ML estimates for known or invented materials

With ML-r²SCAN, we obtain for YSc₂Pd₃ [P4/mmm, no. 123] an incompressibility of 110 GPa.

Calculations on Mn4CrGeC2 [P-6m2] with ML-r²SCAN yield an incompressibility of 143 GPa.

Calculations on CePdSn [Pnma, no. 62] with ML-r²SCAN yield an incompressibility of 82 GPa.

With ML-PBEsol, we obtain for PtLa₂ [C2/m, no. 12] an incompressibility of 45.4 GPa.

Calculations on Na₁₇Al₅O₁₆ [Ibam, no. 72] with ML-r²SCAN yield an incompressibility of 68 GPa.

With ML-r²SCAN, we obtain for RbNaSe [P4/nmm, no. 129] an incompressibility of 20.8 GPa.

With ML-r²SCAN, we obtain for BaYScRu [P3m1, no. 156] an incompressibility of 31.8 GPa.

With ML-LDA, we obtain for Mg₆Zr₃N₅O [P4/m, no. 83] an incompressibility of 155 GPa.

Calculations on Ca₁₀Sn₃Sb₃ [P6̄2m, no. 189] with ML-r²SCAN+rVV10 yield an incompressibility of 39.8 GPa.

With ML-r²SCAN, we obtain for Cs₂SnF₆ [P3̄m1, no. 164] an incompressibility of 23.8 GPa.

Calculations on Ni₄Rh₃Cu [I4/mmm, no. 139] with ML-r²SCAN yield an incompressibility of 215 GPa.

Calculations on Dy₄CdPd₃Ge₁₆ [Pmm2, no. 25] with ML-r²SCAN yield an incompressibility of 88 GPa.

Calculations on Cd₃Ni₃S₅O [Fmm2, no. 42] with ML-r²SCAN+rVV10 yield an incompressibility of 78 GPa.

Calculations on Mg₂NpY₄ [P2₁/c, no. 14] with ML-r²SCAN+rVV10 yield an incompressibility of 41.4 GPa.

Calculations on MnZn13Fe4Si9Tc3 [P3] with ML-r²SCAN yield an incompressibility of 136 GPa.

With ML-LDA, we obtain for ThPdHf [P6̄2m, no. 189] an incompressibility of 121 GPa.